# Estimates from a network trained on simulations for real and hypothetical materials (not simulated directly)

We ran ML-r²SCAN on Hf and Pt on each other's sites in HfPt (P4/mmm) (charge: 0) and found that its energy to exchange two nearby atoms is 2.8 eV.
When Tl2GeS3 (P-1) is calculated with ML-r2SCAN+rVV10, the hole mass is 1.0 m_e.